Estimates, from a fitted model

For each compound: ML-estimated band gap [eV]; ML-estimated Debye temperature θ_D [kelvin]
Ca0.23Ti0.77O2: 3.17 625
Pb0.45Sn0.55Se0.4Te0.6: 0.12 182
AlYBa2S5: 3.49 281
Cd0.18Mg2.82Te2Se: 3.19 212
Na2ZnSn2Se6: 2.14 167
Er0.03Tm0.97CsZnTe3: 1.73 148
K1.9Cs0.1Zn3Se4: 2.99 212
S0.46Zn0.54: 3.53 335